{"formula": "Pt5InSb (platinum indium antimonide)", "sg": "P4/mmm", "xc": "ML-r²SCAN", "resistivity times mean free path [×10⁻¹⁶ Ω m²]": 37}
{"formula": "Ca-In-Ti compound Ca6In5Ti", "sg": "Cmmm", "xc": "ML-r²SCAN", "resistivity times mean free path [×10⁻¹⁶ Ω m²]": 22}
{"formula": "Y6P2TeS3", "sg": "C2/m", "xc": "ML-r²SCAN", "resistivity times mean free path [×10⁻¹⁶ Ω m²]": 24}
{"formula": "PdY4TeSe2", "sg": "P2/m", "xc": "ML-r²SCAN+rVV10", "resistivity times mean free path [×10⁻¹⁶ Ω m²]": 25}
{"formula": "Gd3Zr3GaN7 (gadolinium zirconium gallium nitride)", "sg": "I-43m", "xc": "ML-r²SCAN", "resistivity times mean free path [×10⁻¹⁶ Ω m²]": 32}
{"formula": "HfTaMnP2Rh3", "sg": "P-4m2", "xc": "ML-r²SCAN", "resistivity times mean free path [×10⁻¹⁶ Ω m²]": 35}
{"formula": "Ca-Pt-Au compound CaPt2Au2", "sg": "P4mm", "xc": "ML-r²SCAN", "resistivity times mean free path [×10⁻¹⁶ Ω m²]": 17}
{"formula": "Ba-Ga-In compound Ba3Ga4In4", "sg": "Immm", "xc": "ML-r²SCAN", "resistivity times mean free path [×10⁻¹⁶ Ω m²]": 30}
{"formula": "Sc-Ag-Rh compound Sc4AgRh5", "sg": "P4/mmm", "xc": "ML-r²SCAN", "resistivity times mean free path [×10⁻¹⁶ Ω m²]": 17}
{"formula": "Sc3Ni2Pd", "sg": "P4/mmm", "xc": "ML-r²SCAN", "resistivity times mean free path [×10⁻¹⁶ Ω m²]": 8}
{"formula": "Co4GaAl", "sg": "C2/m", "xc": "ML-r²SCAN", "resistivity times mean free path [×10⁻¹⁶ Ω m²]": 10}
{"formula": "Y3Be3Ga8", "sg": "Cm", "xc": "ML-r²SCAN", "resistivity times mean free path [×10⁻¹⁶ Ω m²]": 20}
{"formula": "Ni-Ru-Ir compound Ni2RuIr2", "sg": "Immm", "xc": "ML-r²SCAN", "resistivity times mean free path [×10⁻¹⁶ Ω m²]": 6.1}
{"formula": "Fe3NiSi", "sg": "P213", "xc": "ML-r²SCAN", "resistivity times mean free path [×10⁻¹⁶ Ω m²]": 18}
{"formula": "LaY4As5 (lanthanum yttrium arsenide)", "sg": "C2/m", "xc": "ML-r²SCAN+rVV10", "resistivity times mean free path [×10⁻¹⁶ Ω m²]": 134}
{"formula": "Pd7AlGe2 (palladium aluminum germanide)", "sg": "I4/mmm", "xc": "ML-r²SCAN", "resistivity times mean free path [×10⁻¹⁶ Ω m²]": 16}
{"formula": "Sr-Pt-Ag compound Sr3Pt2Ag7", "sg": "R-3m", "xc": "ML-r²SCAN", "resistivity times mean free path [×10⁻¹⁶ Ω m²]": 18}
{"formula": "AgSn2GeSb4", "sg": "Im-3", "xc": "ML-r²SCAN+rVV10", "resistivity times mean free path [×10⁻¹⁶ Ω m²]": 26}
{"formula": "Ba-Ag-Fe-Zn compound Ba2AgFe4Zn3", "sg": "P-4m2", "xc": "ML-r²SCAN", "resistivity times mean free path [×10⁻¹⁶ Ω m²]": 25}
{"formula": "Ni2BeSi2 (nickel beryllium silicide)", "sg": "P-3m1", "xc": "ML-r²SCAN", "resistivity times mean free path [×10⁻¹⁶ Ω m²]": 15}
{"formula": "Cu-Zn-Ga compound Cu4Zn3Ga", "sg": "R-3m", "xc": "ML-r²SCAN", "resistivity times mean free path [×10⁻¹⁶ Ω m²]": 8}
{"formula": "AgZr4Se8 (silver zirconium selenide)", "sg": "R-3m", "xc": "ML-r²SCAN", "resistivity times mean free path [×10⁻¹⁶ Ω m²]": 38}
{"formula": "Zr-Fe-Ni-Mg compound Zr3Fe2Ni2Mg4", "sg": "Pm", "xc": "ML-r²SCAN", "resistivity times mean free path [×10⁻¹⁶ Ω m²]": 25}
{"formula": "La2Pt3NiZn4", "sg": "P-4m2", "xc": "ML-r²SCAN", "resistivity times mean free path [×10⁻¹⁶ Ω m²]": 16}
{"formula": "Mg-Cu-Bi compound MgCuBi", "sg": "P63mc", "xc": "ML-r²SCAN", "resistivity times mean free path [×10⁻¹⁶ Ω m²]": 36}
{"formula": "Cr-Ru-Al compound CrRu4Al3", "sg": "I4/mmm", "xc": "ML-r²SCAN", "resistivity times mean free path [×10⁻¹⁶ Ω m²]": 12}
{"formula": "Sc2ZrSnC (scandium zirconium tin carbide)", "sg": "P4/mmm", "xc": "ML-r²SCAN", "resistivity times mean free path [×10⁻¹⁶ Ω m²]": 16}
{"formula": "Ra2MnH6 (radium manganese hydride)", "sg": "Fm-3m", "xc": "ML-r²SCAN", "resistivity times mean free path [×10⁻¹⁶ Ω m²]": 64}
{"formula": "Ba-Pd-Au compound Ba4PdAu", "sg": "P4/mmm", "xc": "ML-r²SCAN", "resistivity times mean free path [×10⁻¹⁶ Ω m²]": 30}
{"formula": "Li2Pd2Al", "sg": "Im-3", "xc": "ML-r²SCAN+rVV10", "resistivity times mean free path [×10⁻¹⁶ Ω m²]": 12}
{"formula": "Ba-Be-Sn-Bi compound BaBe2SnBi", "sg": "P4/nmm", "xc": "ML-r²SCAN+rVV10", "resistivity times mean free path [×10⁻¹⁶ Ω m²]": 27}
{"formula": "SCe4V", "sg": "P-3m1", "xc": "ML-r²SCAN", "resistivity times mean free path [×10⁻¹⁶ Ω m²]": 25}